Estimates, from a fitted model

Using Ga6 Ge1 Te10 [P3_221, trigonal]? Its ML-estimated direct bandgap is 0.45 electron volts.